Estimated by a model fitted to DFT

Compound; Symmetry; Case; Method; Result
diamond-cubic germanium; -; Zn_{Ge}–O_{i} pair; ML-predicted HSE06; binding energy of the complex (energy cost of separating the pair) for neutral defects 0.21 eV
ZrSiO4 (zirconium(IV) silicate); I41/amd; C_{Zr}–Hf_{Si} pair; estimated HSE06; binding energy of the complex (energy cost of separating the pair) for C_{Zr}^× + Hf_{Si}^× ⇌ (C_{Zr}–Hf_{Si})^× 0.95 eV